Estimates, from a fitted model

Columns: ML-estimated linear expansion coefficient [10⁻⁶/K]; ML-estimated heat conductivity [W/m·K]
Pb2AsClO4 is 19.4, 1.24
FeGe0.96Si0.04 is 16.0, 2.64
KCl0.18Br0.82 is 39.2, 2.73
CdNdO5V is 8.0, 2.02
GeIr3S8 is 7.4, 10.5
GaH3 is 27.1, 6.0
MnCoSiRh is 9.5, 28.9
Rb2NaFe3F12 is 17.5, 2.13
KTa0.8Nb0.2O3 is 7.4, 5.9
NaAgB2 is 17.6, 13.4
ZnIn4Se7 is 9.8, 1.98
Cd3Fe2O6 is 9.5, 5.3
Yb2W2O7 is 7.8, 4.22
Mg0.31Ta0.69 is 7.7, 17.4
AuO2 is 10.9, 18.8
Ca4GaB3Te10 is 15.3, 1.02